Surrogate-model predictions

According to estimated r²SCAN+rVV10, P6/mmm ThIr5(11-21) on Pnma SrCaSi(100) (remark: this method failed a lab check: work of separation) has a W_sep of 2.5 J/m^2.
According to estimated r²SCAN+rVV10, LaRh2(111) covered by PdGa(110) has a W_sep of 3.1 J/m^2.
According to estimated r²SCAN+rVV10, HgCdO2(11-1) covered by δ-NbN(100) (remark: this method failed a lab check: work of separation) has a W_sep of 2.5 J/m^2.
According to estimated r²SCAN+rVV10, diiridium phosphide (111) covered by Ta2Te3(20-1) has a W_sep of 1.1 J/m^2.
According to estimated r²SCAN+rVV10, YRh2(110) covered by monoclinic molybdenum dioxide (10-1) has a W_sep of 2.8 J/m^2.
According to estimated r²SCAN+rVV10, the calcium tungstate (112) (scheelite type)–Al3Sc(111) interface (remark: this method failed a lab check: a work of adhesion's change between two substrates) has a W_sep of 0.9 J/m^2.
According to estimated r²SCAN+rVV10, platinum dioxide (100) covered by cubic lanthanum aluminate (110) has a W_sep of 3.2 J/m^2.
At the estimated r²SCAN+rVV10 level, Ca3VN3(010) covered by strontium carbonate (100) shows a W_sep of 1 J/m^2.
At the estimated r²SCAN+rVV10 level, platinum digermanide (110) covered by copper dialuminide (211) shows a W_sep of 1.7 J/m^2.
At the estimated r²SCAN+rVV10 level, Pb2OClF(111) covered by bismuth telluride (0001) shows a W_sep of 0.3 J/m^2.
According to estimated r²SCAN+rVV10, copper gallium diselenide (101) covered by hexagonal niobium nitride (10-10) (remark: this method failed a lab check: work of separation) has a W_sep of 0.9 J/m^2.
According to estimated r²SCAN+rVV10, TbMg(100) covered by indium monotelluride (100) has a W_sep of 2.2 J/m^2.